Surrogate-model predictions

Fm-3m Pd(100) on F-43m GaAs(100) by ML-predicted r2SCAN+rVV10 (remark: this method failed a lab check: work of separation) → work of interfacial separation 3.35 J/m^2
TaN (10$\bar{1}$1) [P$\bar{6}$m2] covered by TiSi$_{2}$ (111) [Fddd] by ML-predicted r2SCAN+rVV10 → work of interfacial separation 3.38 J/m^2
TaSi$_{2}$ (0001) covered by Ta (100) by ML-predicted r2SCAN+rVV10 → work of interfacial separation 4.57 J/m^2
Ge (110) covered by Pb$_{2}$OClF (001) by ML-predicted r2SCAN+rVV10 → work of interfacial separation 0.8 J/m^2
TlCl (100) covered by Ta (100) by ML-predicted r2SCAN+rVV10 (remark: this method failed a lab check: work of separation) → work of interfacial separation 1.23 J/m^2
MnPt (001) covered by TaB (010) by ML-predicted r2SCAN+rVV10 → work of interfacial separation 4.82 J/m^2
Au (111) covered by Co$_{2}$B (101) by ML-predicted r2SCAN+rVV10 → work of interfacial separation 2.99 J/m^2
I4/mcm V5Si3(100) on P42/mnm MoO2(100) by ML-predicted r2SCAN+rVV10 → work of interfacial separation 3.28 J/m^2